Estimates, from a fitted model

For each compound: ML-estimated volume per atom [Å³]; ML-estimated highest phonon frequency [cm⁻¹]; ML-estimated modulus of compression [GPa]; ML-estimated total thermal conductivity [W/(m K)]; ML-estimated characteristic Debye temperature [K]
Ti2Si4Cl2O11, 13.6, 1124, 56, 4.90, 520
SnPdSe, 21, 205, 98, 1.96, 240
Ga7ZnI12, 38, 253, 14.9, 0.86, 130
La2Sn, 33, 132, 48.1, 3.06, 200
Ce3HfBi5, 29, 168, 62, 3.02, 160
RbSe4, 32, 252, 12.3, 0.67, 140
Zr5InSb2, 22, 265, 107, 5.8, 260
KGaMo2O8, 16.0, 965, 30.8, 2.71, 300
La5CuNdO10, 14.9, 613, 124, 2.09, 370
Sb0.54Bi0.46SeI, 32, 208, 22.7, 0.61, 130
Cs3ZrGe3Cl13, 31, 344, 13.2, 0.374, 160
Cl4CuH10Hf2N2, 12.8, 2506, 23.7, 1.70, 250
CsCSO3F3, 17.9, 1513, 9.5, 0.95, 160
Na4SnSb2F14 [P-1, No. 2], 14.6, 575, 28.5, 0.99, 260
Na4Zn7P6O24, 12.8, 1154, 50, 1.98, 390
Sr3NaEu3Si6S20, 23, 591, 42.5, 1.09, 270